Surrogate-model predictions

formula & case & theory & remark & (+1/-1) level relative to the valence band maximum [eV] \\
\hline
monoclinic hafnium oxide & substitutional As impurity at the Hf site paired with a substitutional Mg impurity at the Hf site & ML-HSE & shallow levels aren't counted & 1.28 \\